Surrogate-model predictions

According to ML-predicted HSE06, Be on Al's site next to Ca on Al's site in α-Al2O3 has an association energy for Be_Al(+1) + Ca_Al(0) → Be_Al–Ca_Al(+1) of 1.24 eV.
At the surrogate HSE06 level, substitutional Re on the B site and C substituting for B side by side in bulk hexagonal BN (remark: shallow levels aren't counted) shows an energy of the 0/-1 transition above the valence band top of 4.38 eV.
According to surrogate HSE06, the K_i-Mn_i complex in monoclinic HfO2 (remark: shallow levels aren't counted) has a transition level above valence band (+2/+1) of 3.23 eV.
At the surrogate HSE06 level, As on the Si site paired with substitutional Zn on the C sublattice in 4H-SiC (remark: shallow levels aren't counted) shows an energy of the +2/+1 transition above the valence band top of 0.14 eV.